crystal	space group	case	functional	remark	result
ZnGeO3	R3c, no. 161	F dopant on an O site	ML-r²SCAN with HSE06 band edges	further charges may be stable	E(+/0) - E_VBM 3.67 eV
Cs2CaClBr3	Pmn21	-	ML-r²SCAN+rVV10	-	electron effective mass 0.40 m_0
In0.1875Al0.125Ga0.6875As/AlP0.5625As0.4375 heterojunction, strained to GaP (001)	-	-	ML-HSE06+SOC	this method failed a lab check	valence band offset (In0.1875Al0.125Ga0.6875As relative to AlAs0.4375P0.5625) 0.97 eV
PtGa3	P63/mmc, no. 194	neutral missing Ga atom, Ga-rich	ML-r²SCAN	-	formation enthalpy -0.10 eV
amorphous Te-Ge-Sb (25 at.% Ge and 16 at.% Sb, balance Te)	-	-	ML-r²SCAN+D3	a learned potential made the glass	predicted energy gap excluding band tails 0.94 eV
CsGa2P2	I4/mmm, no. 139	-	ML-r²SCAN	-	formation energy -0.43 eV per atom
BaBiSe2F	P4/nmm, no. 129	(111) face, from the bulk band edges	ML-r²SCAN+rVV10	-	IP 4.84 eV
MgZn4InAlO8	R3m, no. 160	-	ML-r²SCAN, without spin-orbit coupling, over all directions	-	electron effective mass 0.30 m_0
SrPbS2	P21/c, no. 14	-	ML-HSE	-	electronic contribution to the dielectric constant 6.73
In0.375Ga0.625As0.4375Sb0.5625/In0.3125Ga0.6875As0.0625Sb0.9375 heterojunction, strained to InP0.9375Sb0.0625 (110)	-	-	ML-HSE06+SOC	this method failed a lab check	valence band offset (In0.375Ga0.625As0.4375Sb0.5625 relative to In0.3125Ga0.6875As0.0625Sb0.9375) -0.35 eV
Be2SeS	P3m1, no. 156	(10-10) face	ML-r²SCAN	-	surface energy γ 0.52 J m-2
BaCaMgP2	P3m1, no. 156	(0001) face	an ML model of the study of adsorption in HSE06+D4 (starting from r²SCAN's structures)	-	CO adsorption energy (HSE06+D4) -0.70 eV
MgCd7Se8	F-43m	(331) surface	ML-r²SCAN	-	surface energy γ 0.49 J m-2
Ba4Nb3O10	I4/mmm, no. 139	-	ML-r²SCAN	-	plasma frequency 3.48 eV
Sc2La4Zn3	C2/m, no. 12	-	ML-r²SCAN	-	plasma frequency 2.18 eV
V2B3 on GaN(0001)	-	-	ML-r²SCAN with HSE06 band edges	this method failed a lab check	Ec − EF at the interface 1.09 eV